At the ML-r2SCAN+rVV10 level, a HfTe3(001)/Sb2S3(100) junction shows a shortest distance across of 3.6 Å. At the ML-r2SCAN+rVV10 level, a PbO(100)/ZnTiO3(0001) junction shows a shortest distance across of 2.4 Å. According to ML-r2SCAN+rVV10, I4/mcm Ta5Si3(101) on I-42d CuInSe2(110) has a shortest distance across of 2.4 Å. According to ML-r2SCAN+rVV10, a Sc2C(0001)/tetragonal HfO2(001) junction, lattice match 2 has a shortest distance across of 2.1 Å. At the ML-r2SCAN+rVV10 level, a NaI(110)/CaCl2(010) junction shows a shortest distance across of 2.7 Å. According to ML-r2SCAN+rVV10, a Hf(0001)/trigonal Si3N4(10-10) junction has a shortest distance across of 2.1 Å. At the ML-r2SCAN+rVV10 level, a CrO2(110)/ThO2(111) junction shows a shortest distance across of 1.9 Å. According to ML-r2SCAN+rVV10, a ferroelectric orthorhombic ZrO2(100)/CdCN2(11-20) junction has a shortest distance across of 2.2 Å. At the ML-r2SCAN+rVV10 level, a rhombohedral MoS2(0001)/BaAl2Te4(100) junction, lattice match 2 shows a shortest distance across of 3.5 Å. According to ML-r2SCAN+rVV10, Fm-3m LiF(100) on Pm-3m BaSnO3(110) has a shortest distance across of 1.9 Å. According to ML-r2SCAN+rVV10, a KPrS2(10-11)/Cu2SiSe3(010) junction has a shortest distance across of 2.1 Å. According to ML-r2SCAN+rVV10, a MgGeO3(110)/TiAl(101) junction has a shortest distance across of 1.9 Å. At the ML-r2SCAN+rVV10 level, a BaAg2(011)/CoSi2(111) junction shows a shortest distance across of 2.6 Å. According to ML-r2SCAN+rVV10, a BeAl2O4(101)/Si(110) junction has a shortest distance across of 1.7 Å. At the ML-r2SCAN+rVV10 level, a WSe2(0001)/RbLuS2(0001) junction shows a shortest distance across of 3.6 Å. According to ML-r2SCAN+rVV10, a PtS2(0001)/YH2(111) junction has a shortest distance across of 2.6 Å. At the ML-r2SCAN+rVV10 level, an AlO2H(100)/BeO(10-10) junction shows a shortest distance across of 1.6 Å. At the ML-r2SCAN+rVV10 level, a Pt(100)/InP(111)B junction, lattice match 2 shows a shortest distance across of 2.3 Å. According to ML-r2SCAN+rVV10, an YPt2(110)/WB(001) junction has a shortest distance across of 2.1 Å. At the ML-r2SCAN+rVV10 level, a TiW(111) [bcc (111)]/Ti2O(10-10) junction shows a shortest distance across of 2.1 Å. According to ML-r2SCAN+rVV10, a NiAl(110)/FePt(101) junction has a shortest distance across of 2.5 Å. At the ML-r2SCAN+rVV10 level, I4/mmm TaNi2(001) on Pm-3m CsPbF3(100) shows a shortest distance across of 1.9 Å. According to ML-r2SCAN+rVV10, a PrOBr(001)/Co2Al9(101) junction has a shortest distance across of 2.6 Å. At the ML-r2SCAN+rVV10 level, Pnma Ni2Si(100) on F-43m CdS(100) shows a shortest distance across of 2.2 Å.